Estimates for ideal, clean interfaces

{"formula": "film of W5Si3(110) [I4/mcm] on V3Sn(110) [Pm-3n]", "xc": "ML-predicted r²SCAN+rVV10", "work of separation (WoS) [J/m²]": 5.78}
{"formula": "film of VTc(111) [Pm-3m] on Y5Ge3(0001) [P63/mcm]", "xc": "ML-predicted r²SCAN+rVV10", "work of separation (WoS) [J/m²]": 3.27}
{"formula": "Fd-3m YRh2(111) on P63/mmc Ho(10-10)", "xc": "ML-predicted r²SCAN+rVV10", "work of separation (WoS) [J/m²]": 3.61}
{"formula": "film of TaO2(110) [P42/mnm] on Ca(100) [Fm-3m]", "xc": "ML-predicted r²SCAN+rVV10", "work of separation (WoS) [J/m²]": 2.06}
{"formula": "film of VB(010) [Cmcm] on HfO2(111) [Fm-3m]", "xc": "ML-predicted r²SCAN+rVV10", "remark": "this method failed a lab check: work of separation", "work of separation (WoS) [J/m²]": 2.4}
{"formula": "film of TiGa3(001) [I4/mmm] on Ba2Nb5O9(001) [P4/mmm]", "xc": "ML-predicted r²SCAN+rVV10", "work of separation (WoS) [J/m²]": 1.64}
{"formula": "CoAl(110) on AlF3(10−10) (rhombohedral trifluoride structure)", "xc": "ML-predicted r²SCAN+rVV10", "remark": "this method failed a lab check: a work of adhesion's change between two substrates", "interfacial cleavage energy [J/m²]": 0.26}
{"formula": "P4/mmm TaRu(110) on R-3m Al4C3(0001)", "xc": "ML-predicted r²SCAN+rVV10", "remark": "this method failed a lab check: work of separation", "work of separation (WoS) [J/m²]": 2.46}